Machine-learning estimates, not calculations

| formula | method | remark | work of separation [J/m²] |
|---|---|---|---|
| hexagonal MoN(11-20)/α-Ga(001) | ML-estimated r2SCAN+rVV10 | - | 2.31 |
| hexagonal Pt2B(0001)/fcc Co(100) | ML-estimated r2SCAN+rVV10 | - | 4.13 |
| monoclinic Al2O3(100)/orthorhombic KAs(001) | ML-estimated r2SCAN+rVV10 | - | 0.37 |
| fcc Co(111)/α-Al(110) | ML-estimated r2SCAN+rVV10 | - | 3.26 |
| tetragonal BiOI(001)/cubic KCl(100) | ML-estimated r2SCAN+rVV10 | - | 0.18 |
| trigonal Ti2O(0001)/cubic Li3Sb(111) | ML-estimated r2SCAN+rVV10 | this method failed a lab check: work of separation | 1.48 |
| hexagonal Re(0001)/hexagonal CdS(11-20) | ML-estimated r2SCAN+rVV10 | this method failed a lab check: work of separation | 1.96 |
| α-Al(100)/D03 LaMg3(100) | ML-estimated r2SCAN+rVV10 | - | 1.82 |
| cubic CsAu(110)/orthorhombic BaMgF4(010) | ML-estimated r2SCAN+rVV10 | - | 0.6 |
| P63/mmc Ti(10-11) on P-6m2 LiPd(10-10) | ML-estimated r2SCAN+rVV10 | - | 4.06 |
| K(110) on a shcherbinaite-type V2O5(001) substrate | ML-estimated r2SCAN+rVV10 | this method failed a lab check: a work of adhesion's change between two substrates | 1.8 |
| tetragonal KrF2(101)/cubic Li2S(110) | ML-estimated r2SCAN+rVV10 | - | 1.22 |
| cubic SrMg(100)/spinel MgSc2S4(110) | ML-estimated r2SCAN+rVV10 | this method failed a lab check: work of separation | 1.35 |
| orthorhombic Ca3VN3(010)/trigonal AlPO4(0001) | ML-estimated r2SCAN+rVV10 | - | 2.3 |
| Fm-3m Ag(111) on I-42d CuAlS2(110) | ML-estimated r2SCAN+rVV10 | this method failed a lab check: work of separation | 0.87 |
| P63/mmc Zr(0001) on Fd-3m LuIr2(100) | ML-estimated r2SCAN+rVV10 | - | 4.46 |
| γ′-Cu3Al(001)/cubic YPt3(100) | ML-estimated r2SCAN+rVV10 | - | 3.9 |
| CsCl-type TmTl(100)/orthorhombic NiSi(001) | ML-estimated r2SCAN+rVV10 | - | 3.5 |
| Im-3m Fe(111) on R-3m NiCl2(0001) | ML-estimated r2SCAN+rVV10 | this method failed a lab check: work of separation | 0.26 |
| R3m Ga3PO7(11-20) on Fm-3m Rb2PtCl6(100) | ML-estimated r2SCAN+rVV10 | - | 0.45 |
| Fd-3m SrPd2(110) on P-421c Pd4S(100) | ML-estimated r2SCAN+rVV10 | - | 2.76 |
| cubic YMg(100)/NaCl-type LuN(100) | ML-estimated r2SCAN+rVV10 | this method failed a lab check: work of separation | 1.44 |
| Pm-3m ZrIr3(100) on P213 RhSi(110) | ML-estimated r2SCAN+rVV10 | - | 4.61 |
| cubic Laves phase YNi2(110)/η′-Cu6Sn5(100) | ML-estimated r2SCAN+rVV10 | - | 3.01 |